1. amorphous Cr92N8 oxide: ML-r2SCAN with HSE06's shift (remark: a learned potential made the glass; this method failed a lab check) predicted Tauc gap 3.67 eV
2. La$_{22.1}$Zr$_{17.4}$O$_{46}$N$_{14.5}$ glass: ML-r2SCAN with HSE06's shift (remark: a learned potential made the glass; this method failed a lab check) predicted Tauc gap 3.43 eV
3. Al$_{34.6}$Si$_{5.2}$O$_{56}$N$_{4.2}$ glass: ML-r2SCAN with HSE06's shift (remark: a learned potential made the glass; this method failed a lab check) predicted Tauc gap 5.45 eV
4. Mg$_{21.5}$Si$_{19}$O$_{59.5}$ glass: ML-r2SCAN with HSE06's shift (remark: a learned potential made the glass; this method failed a lab check) predicted Tauc gap 5.76 eV
5. gallium-arsenic-antimony-selenium glass (10 at.% Ga, 13 at.% As, 15 at.% Sb and 62 at.% Se): ML-r2SCAN with HSE06's shift (remark: a learned potential made the glass; this method failed a lab check) predicted Tauc gap 1.47 eV
6. germanium-silicon-sulfur glass (24 at.% Ge, 23 at.% Si and 53 at.% S): ML-r2SCAN with HSE06's shift (remark: a learned potential made the glass; this method failed a lab check) predicted Tauc gap 1.56 eV
7. amorphous As55Zn8Ge7Se30: ML-r2SCAN with HSE06's shift (remark: a learned potential made the glass; this method failed a lab check) predicted Tauc gap 1.11 eV
8. Zr$_{19.6}$Hf$_{8.6}$Ta$_{3}$Al$_{2}$O$_{66.8}$ glass: ML-r2SCAN with HSE06's shift (remark: a learned potential made the glass; this method failed a lab check) predicted Tauc gap 5.03 eV